Learned estimates of DFT results for materials that may not exist (not simulated directly)

When interstitial H in AgNO3 (Pbca) (in the growth that favours it most) is calculated with ML-r2SCAN+rVV10 with HSE06 band edges (remark: further charges may be stable), the ΔHf (EF = E_VBM + Eg/2) is 1.47 eV.
We ran ML-r2SCAN with HSE06 band edges on a vacancy on the O sublattice (V_O) in Ba3Ca2O5 (P3) (in the growth environment that most promotes this defect) (remark: further charges may be stable) and found that its ΔHf (EF = E_VBM + Eg/2) is -1.45 eV.